Estimated by a model fitted to DFT

α-Al2O3, Ti_Al substitution paired with interstitial Ni | surrogate HSE06 (remark: shallow levels aren't counted) | ε(+1/0) above the valence band maximum 4.32 eV
monoclinic HfO2, 1NN complex of one W atom in place of a host Hf atom with Ti at a site normally held by Hf | ML-HSE06 (remark: shallow levels aren't counted) | transition level for +1/0 relative to the VBM 3.45 eV
rhombohedral LaAlO3 in R-3c, nearest-neighbor pair of the O vacancy and substitutional C on the O sublattice | ML-estimated HSE06 (remark: shallow levels aren't counted) | transition level above valence band (-1/-2) 4.3 eV
monoclinic Ga2O3, interstitial Mn directly beside the S_O substitutional defect | ML-estimated HSE06 (remark: shallow levels aren't counted) | energy of the +6/+5 transition above the valence band top 0.29 eV
HfZrO4 in Pc, Se atom occupying an O site next to a vacancy on the Hf site, an ordered alloy | ML-predicted HSE06 (remark: shallow levels aren't counted) | transition level above valence band (0/-2) 2.49 eV
silicon, nearest-neighbour pair of the Cu_i defect and a vacant Si site | ML-predicted HSE06 (remark: shallow levels aren't counted) | E(0/-1) − E_VBM 0.66 eV
wurtzite AlN, Sn_Al-Ta_Al pair | ML-predicted HSE06 (remark: shallow levels aren't counted) | ε(-1/-2) − E_V 5.58 eV
rock-salt MgO, In on the Mg sublattice directly beside F on the O sublattice | ML-predicted HSE06 (remark: shallow levels aren't counted) | ε(+1/0) − E_V 5.73 eV
4H-SiC in P63mc, nearest-neighbor pair of Ti in place of one C atom and Mg in place of one Si atom | ML-predicted HSE06 (remark: shallow levels aren't counted) | position of the -1/-2 level above the VBM 2.44 eV
h-BN in P63/mmc, complex of C at a N site and a Hf atom occupying a B site | estimated HSE06 (remark: shallow levels aren't counted) | transition level above valence band (+1/0) 0.81 eV
c-In2O3, 1NN complex of one Zn atom in place of a host In atom with one Y atom in place of a host In atom | ML-HSE06 (remark: shallow levels aren't counted) | ε(0/-1) referenced to the valence band edge 0.89 eV
C in Fd-3m, nearest-neighbor pair of a S_C substitution and substitutional Pt on the C sublattice | ML-estimated HSE06 (remark: shallow levels aren't counted) | transition level above valence band (+1/0) 1.91 eV
A-La2O3, nearest-neighbour configuration of Li at an interstitial site and the Al_La substitutional defect | ML-HSE06 (remark: shallow levels aren't counted) | E(+1/0) − E_VBM 4.75 eV
bixbyite Y2O3, complex of the O vacancy and an extra, interstitial K atom | estimated HSE06 (remark: shallow levels aren't counted) | ε(0/-1) − E_V 5.54 eV
α-quartz SiO2, Sc on Si's site next to Sn on Si's site | ML-predicted HSE06 (remark: shallow levels aren't counted) | location of ε(+1/0) above the valence band edge 0.49 eV
zinc-blende SiGe in F-43m, 1NN complex of one Co atom in an interstitial position with substitutional As on the Si site, an ordered alloy | ML-estimated HSE06 (remark: shallow levels aren't counted) | +2/+1 thermodynamic level (from VBM) 0.61 eV
wurtzite GaN, Ag atom occupying a Ga site next to F replacing a N atom | surrogate HSE06 (remark: shallow levels aren't counted) | transition level above valence band (+1/0) 0.65 eV
monoclinic ZrO2 in P21/c, nearest-neighbor pair of a Na_Zr substitution and a B atom occupying a Zr site | surrogate HSE06 (remark: shallow levels aren't counted) | 0/-1 level relative to the VBM 0.98 eV
cassiterite (SnO2), Sr_Sn substitutional defect as a nearest neighbour of In on the Sn sublattice | ML-predicted HSE06 (remark: shallow levels aren't counted) | E(-1/-2) − E_VBM 1.45 eV
β-Si3N4, one Zr atom in place of a host Si atom immediately neighbouring Cd on the Si sublattice | ML-estimated HSE06 (remark: shallow levels aren't counted) | transition level above valence band (0/-1) 0.93 eV
quartz-type GeO2, interstitial K atom adjacent to a single C atom replacing Ge | ML-HSE06 (remark: shallow levels aren't counted) | thermodynamic +1/-1 level above the valence band 4.42 eV